Task: estimate the ML-r2SCAN meta-GGA result for Al3Sr on amorphous HfO2 (remark: a learned potential made the glass; this method failed a lab check).
Answer: effective gate work function φm,eff 3.28 eV

Q: What does ML-r2SCAN meta-GGA give for the crystalline Al3YN4–HfO2 interface (remark: a learned potential made the glass; this method failed a lab check)?
A: The effective gate work function φm,eff is 3.63 eV.

Task: estimate the ML-r2SCAN meta-GGA result for crystalline HfWC2 on amorphous HfO2 with 2 O/nm² between them (remark: a learned potential made the glass; this method failed a lab check).
Answer: effective gate work function φm,eff 4.67 eV

Task: estimate the ML-r2SCAN meta-GGA result for largely disordered LuIr on amorphous HfO2 (remark: a learned potential made the glass; this method failed a lab check).
Answer: effective gate work function φm,eff 3.62 eV

Task: estimate the ML-r2SCAN meta-GGA result for the Y3Zr–SiO2 interface (remark: a learned potential made the glass; this method failed a lab check).
Answer: effective gate work function φm,eff 3.23 eV

Q: What does ML-r2SCAN meta-GGA give for the MoY–HfSiO4 interface, interfacial oxygen 4.5 nm⁻² (remark: a learned potential made the glass; this method failed a lab check)?
A: The effective gate work function φm,eff is 3.72 eV.

Q: What does ML-r2SCAN meta-GGA give for Mo3W on amorphous HfO2 (remark: a learned potential made the glass; this method failed a lab check)?
A: The effective gate work function φm,eff is 3.83 eV.

Task: estimate the ML-r2SCAN meta-GGA result for the largely disordered Lu3Ni–ZrO2 interface (remark: a learned potential made the glass; this method failed a lab check).
Answer: effective gate work function φm,eff 3.52 eV

Q: What does ML-r2SCAN meta-GGA give for the crystalline Hf3MoC4–ZrO2 interface, interfacial oxygen 2 nm⁻² (remark: a learned potential made the glass; this method failed a lab check)?
A: The effective gate work function φm,eff is 3.66 eV.

Task: estimate the ML-r2SCAN meta-GGA result for the Sc–Al2O3 interface (remark: a learned potential made the glass; this method failed a lab check).
Answer: effective gate work function φm,eff 3.44 eV

Q: What does ML-r2SCAN meta-GGA give for the FeTl–SiO2 interface (remark: a learned potential made the glass; this method failed a lab check)?
A: The effective gate work function φm,eff is 3.81 eV.

Task: estimate the ML-r2SCAN meta-GGA result for the Bi3Ga–Al2O3 interface (remark: a learned potential made the glass; this method failed a lab check).
Answer: effective gate work function φm,eff 4.27 eV

Task: estimate the ML-r2SCAN meta-GGA result for the crystalline Zr3TiC4–Al2O3 interface, interfacial oxygen 4.5 nm⁻² (remark: a learned potential made the glass; this method failed a lab check).
Answer: effective gate work function φm,eff 3.68 eV

Q: What does ML-r2SCAN meta-GGA give for the crystalline TaVN2–ZrO2 interface, interfacial oxygen 7 nm⁻² (remark: a learned potential made the glass; this method failed a lab check)?
A: The effective gate work function φm,eff is 5.02 eV.

Task: estimate the ML-r2SCAN meta-GGA result for the crystalline Nb3MoN4–HfO2 interface, interfacial oxygen 7 nm⁻² (remark: a learned potential made the glass; this method failed a lab check).
Answer: effective gate work function φm,eff 5.28 eV

Task: estimate the ML-r2SCAN meta-GGA result for the FeSc–HfO2 interface (remark: a learned potential made the glass; this method failed a lab check).
Answer: effective gate work function φm,eff 3.32 eV

Q: What does ML-r2SCAN meta-GGA give for the TaZn3–Al2O3 interface (remark: a learned potential made the glass; this method failed a lab check)?
A: The effective gate work function φm,eff is 3.94 eV.

Q: What does ML-r2SCAN meta-GGA give for the Nb3Mg–Al2O3 interface (remark: a learned potential made the glass; this method failed a lab check)?
A: The effective gate work function φm,eff is 3.47 eV.

Task: estimate the ML-r2SCAN meta-GGA result for the crystalline Ba3TiN4–ZrO2 interface (remark: a learned potential made the glass; this method failed a lab check).
Answer: effective gate work function φm,eff 3.64 eV

Q: What does ML-r2SCAN meta-GGA give for the AgPb–HfO2 interface (remark: a learned potential made the glass; this method failed a lab check)?
A: The effective gate work function φm,eff is 4.08 eV.

Task: estimate the ML-r2SCAN meta-GGA result for the largely disordered AlSc–HfO2 interface (remark: a learned potential made the glass; this method failed a lab check).
Answer: effective gate work function φm,eff 3.45 eV

Q: What does ML-r2SCAN meta-GGA give for the Bi3Tc–Al2O3 interface (remark: a learned potential made the glass; this method failed a lab check)?
A: The effective gate work function φm,eff is 4.28 eV.

Task: estimate the ML-r2SCAN meta-GGA result for the Ti3Hf–HfO2 interface (remark: a learned potential made the glass; this method failed a lab check).
Answer: effective gate work function φm,eff 3.55 eV

Q: What does ML-r2SCAN meta-GGA give for the crystalline Ti3HfC4–Al2O3 interface (remark: a learned potential made the glass; this method failed a lab check)?
A: The effective gate work function φm,eff is 4.71 eV.